Formula; Space group; Case; Functional; Remark; Result
Co4 La10 Se1 Te3; Cmcm; -; ML-r²SCAN+rVV10; -; formation energy from the elements -0.84 eV per atom
InxGa1−xAs (x = 0.8125)/ZnTe, pseudomorphic on AlAs0.125Sb0.875(110); -; -; ML-HSE06 with spin–orbit coupling; this method failed a lab check; barrier height for holes going from In0.8125Ga0.1875As to ZnTe 0.17 eV
Al host with In solute at T = 800 K; -; -; ML-r²SCAN; -; Gibbs free energy of grain boundary segregation -0.50 eV
Ba3Sb2S7; C2/c; Te on S's site; ML-HSE; further charges may be stable; (0/-1) charge transition level above the VBM 2.39 eV